Estimated by a model fitted to DFT

| Formula | Space group | System | Theory | Migration barrier [eV] |
|---|---|---|---|---|
| ZrSiO4 | I41/amd | Ni migration by the interstitial mechanism, zircon-type, charge +1 | surrogate DFT-r2SCAN | 0.37 |
| β-gallium sesquioxide | - | Ga-vacancy-assisted migration of Ga-site Ni, q=+4 | ML-predicted DFT-r2SCAN | 2.74 |
| gallium monophosphide | - | As diffusing interstitially, q=0 | ML-predicted DFT-HSE06 | 0.62 |
| hexagonal lanthanum sesquioxide | - | Sr diffusing interstitially, q=+2 | estimated DFT-r2SCAN | 1.51 |
| YOF | R-3m | W migration by the interstitial mechanism, rhombohedral, charge +1 | estimated DFT-r2SCAN | 1.89 |
| gallium(III) antimonide | - | S diffusing interstitially, q=0 | ML-estimated DFT-r2SCAN | 0.86 |
| ordered ferroelectric Hf<sub>0.5</sub>Zr<sub>0.5</sub>O<sub>2</sub> | - | I diffusing interstitially, q=-1 | ML-DFT-HSE06 | 1.15 |
| magnesium monoxide | - | Nb diffusing interstitially, q=+5 | surrogate DFT-r2SCAN | 3.6 |
| Si3N4 | P63/m | Ge migration by the interstitial mechanism, β-phase, charge +4 | estimated DFT-r2SCAN | 0.37 |
| zinc monoselenide | - | Se-vacancy-assisted migration of Se-site Te, q=+2 | ML-DFT-r2SCAN | 1.82 |
| YF3 | Pnma | Se migration by the vacancy mechanism, orthorhombic, on F's site, paired with a vacancy of F, charge +2 | surrogate DFT-HSE06 | 2.22 |
| zinc telluride | - | Zn-vacancy-assisted migration of Zn-site Ag, q=-3 | ML-estimated DFT-r2SCAN | 1.29 |
| 4H-carborundum | - | Si-vacancy-assisted migration of Si-site Ca, q=+2 | ML-estimated DFT-r2SCAN | 4.61 |
| rhombohedral lanthanum aluminium oxide | - | Cu diffusing interstitially, q=0 | ML-DFT-r2SCAN | 1.24 |
| zinc blende boron nitride | - | B-vacancy-assisted migration of B-site Ca, q=-4 | ML-predicted DFT-HSE06 | 3.6 |
| C54 titanium disilicide | - | Ti-vacancy-assisted migration of Ti-site K | ML-predicted DFT-r2SCAN | 3.57 |